ML-r2SCAN predicts that hexagonal BeLi3Rb3Te4 (P6/mmm) has a formation enthalpy of -1.11 eV atom⁻¹. ML-G0W0 with spin-orbit coupling gives tetragonal CaHfB2O6 (P-42m) a predicted band gap Eg of 7.87 eV. ML-r2SCAN predicts that tetragonal AlFeCuO4 (P-4c2) (remark: without LO-TO splitting) has a maximum zone-center phonon frequency (no LO-TO splitting) of 729 cm^-1. ML-r²SCAN+rVV10 gives tetragonal Nb5GeSb2 (I4/mcm) a formation enthalpy of -0.42 eV atom⁻¹. ML-r2SCAN predicts that NaMn9V6In3Hg (P2/m) has a plasma energy ħω_p of 2.50 eV. ML-r2SCAN predicts that hexagonal AgSc3Pt4 (P6/mmm) has a ρ(300 K) of 16.7 μΩ-cm. ML-r²SCAN with HSE06's shift predicts that amorphous Nb43Cu43Y14 oxide (remark: a learned potential made the glass; this method failed a lab check) has a predicted Eg (Tauc) of 3.92 eV. ML-r2SCAN predicts that trigonal SbGaF8 (P3) has an electronic contribution to the dielectric constant from r2SCAN of 2.18. ML-r²SCAN+U gives monoclinic TiSn5Cu5O12 (Pm) a formation enthalpy of -1.47 eV atom⁻¹. ML-r²SCAN+U+rVV10 gives orthorhombic Pb2Tl3Cl9 (Cmc21) a conduction-band effective mass of 0.99 m0. ML-r²SCAN and r²SCAN+rVV10 gives triclinic BaTlI3 (P-1) a static dielectric constant of 10.4. ML-r²SCAN+rVV10 predicts that amorphous Sb0.7S0.3 (remark: a learned potential made the glass) has an E-modulus of 26.5 GPa. ML-OFR2 predicts that tetragonal Co8Mo6P2Pd7Rh (P4/mmm) has a predicted band gap Eg of 0.00 eV. ML-HSE06 with spin–orbit coupling gives GaP0.5As0.5/Zn0.875Mg0.125Se0.75Te0.25, coherently strained to (001)-oriented AlAs0.3125P0.6875 (remark: this method failed a lab check) a conduction band lineup (second layer measured from the first layer) of -0.20 eV. ML-r²SCAN+U predicts that orthorhombic MoAlZnF6 (Imma) has a formation enthalpy of -2.93 eV atom⁻¹. ML-r²SCAN with HSE06 band edges gives Ti3Ga on CdS(0001) (remark: this method failed a lab check) a Schottky barrier height for electrons of -0.30 eV.